Approximate values from a learned model for materials that may not exist (not simulated directly):

Compound	Space group	System	Functional	Change of net moment [μB]
rhombohedral Mg3Nb2O8	#166	V(Nb) (q = 0) defect, Nb-rich chemical potentials	ML-r²SCAN	0.99
tetragonal LaMnSi	#109	V(Mn) (q = 0) defect, Mn-rich chemical potentials	ML-r²SCAN	3.98
tetragonal AsFe2O8V	#119	v(Fe) (q = 0) defect, Fe-rich chemical potentials	ML-r²SCAN	3.38
tetragonal IrOsS4	#131	V(Ir) (q = 0) defect, Ir-rich chemical potentials	ML-r²SCAN	0.01
monoclinic O12V4Zr	#5	v(O) (q = 0) defect, O-rich chemical potentials	ML-r²SCAN	2.03
CaFeSi	P4/nmm	neutral Ca vacancy, Ca-rich	ML-r2SCAN+rVV10	0.00
orthorhombic BMoNi	#62	V(Mo) (q = 0) defect, Mo-rich chemical potentials	ML-r²SCAN	0.00
tetragonal Mo3Ta2	#123	V(Ta) (q = 0) defect, Ta-rich chemical potentials	ML-r²SCAN	-0.01
orthorhombic B4Hf6ScSi9V	#35	v(B) (q = 0) defect, B-rich chemical potentials	ML-r²SCAN	0.00
Sc6Co2Bi	Immm	neutral Co vacancy, Co-rich	ML-r²SCAN	0.04
orthorhombic FeMnSi	#62	V(Mn) (q = 0) defect, Mn-rich chemical potentials	ML-r²SCAN	-4.51
cubic Cu3Sc	#221	V(Cu) (q = 0) defect, Cu-rich chemical potentials	ML-r²SCAN	0.00
orthorhombic MoScSi	#62	V(Mo) (q = 0) defect, Mo-rich chemical potentials	ML-r²SCAN	0.00
monoclinic MgO7P2Sr	#14	V(Mg) (q = 0) defect, Mg-rich chemical potentials	ML-r2SCAN+U	1.83
tetragonal B2C4MgNb7	#127	V(Nb) (q = 0) defect, Nb-rich chemical potentials	ML-r²SCAN	0.00
tetragonal CdIn2Sn	#123	V(Cd) (q = 0) defect, Cd-rich chemical potentials	ML-r²SCAN	0.01
Sr6La3Y3Sb2As4O6	Pcca	neutral Sb vacancy, Sb-rich	ML-r²SCAN	0.83
orthorhombic CuPS	#62	V(S) (q = 0) defect, S-rich chemical potentials	ML-r²SCAN	0.00
orthorhombic MgO3Zr	#62	V(Mg) (q = 0) defect, Mg-rich chemical potentials	ML-r²SCAN	1.06
orthorhombic BaLiN	#29	V(Ba) (q = 0) defect, Ba-rich chemical potentials	ML-r²SCAN	0.17
orthorhombic Ga9Ge2Sc3	#71	V(Ga) (q = 0) defect, Ga-rich chemical potentials	ML-r²SCAN	0.00
triclinic Rb6SSe7Zn5	#1	V(S) (q = 0) defect, S-rich chemical potentials	ML-r²SCAN	-0.01
trigonal Cs2F	#164	V(Cs) (q = 0) defect, Cs-rich chemical potentials	ML-r²SCAN	0.10
monoclinic As4Ga3In	#8	V(In) (q = 0) defect, In-rich chemical potentials	ML-r²SCAN	0.55